Surrogate-model predictions

ML-estimated HSE06 gives a complex of Ag in place of one Hf atom and C in place of one O atom in HfO2 (space group Pca21) (remark: shallow levels aren't counted) a transition level above valence band (+3/+1) of 2.6 eV. estimated HSE06 predicts that a complex of a single In atom replacing Ge and Na occupying one Ge site at nearest-neighbour separation in quartz-type GeO2 (remark: shallow levels aren't counted) has a transition level above valence band (+1/0) of 1.3 eV. estimated HSE06 gives the first-neighbour pair formed by Si substituting for Hf and Re substituting for Hf in Hf0.5Zr0.5O2 in hafnia's polar orthorhombic form, with Hf and Zr in alternate (001) planes (remark: shallow levels aren't counted) a transition level above valence band (-4/-5) of 5.42 eV. ML-HSE06 gives F on As's site next to Sn on Ga's site in zinc-blende GaAs (remark: shallow levels aren't counted) a transition level above valence band (+3/+1) of 0.05 eV. estimated HSE06 gives the 1NN complex of Mg on the In sublattice with interstitial N in bixbyite In2O3 (remark: shallow levels aren't counted) a +1/0 thermodynamic level (from VBM) of 1.9 eV. ML-estimated HSE06 predicts that a Ca vacancy beside Ga in place of one F atom in CaF2 (space group Fm-3m) (remark: shallow levels aren't counted) has a transition level above valence band (+3/+2) of 1.82 eV. ML-predicted HSE06 gives Mg on Si's site next to Ta on Hf's site in HfSiO4 (space group I41/amd) (remark: shallow levels aren't counted) a transition level above valence band (-1/-2) of 5.71 eV. estimated HSE06 predicts that the O vacancy beside Cl on the O site in cubic Y2O3 (space group Ia-3) (remark: shallow levels aren't counted) has a thermodynamic -1/-2 level above the valence band of 5.61 eV. ML-predicted HSE06 gives the nearest-neighbour configuration of P on the Si sublattice and an extra C atom between lattice sites in β-Si3N4 (remark: shallow levels aren't counted) a location of ε(+3/+2) above the valence band edge of 0.07 eV.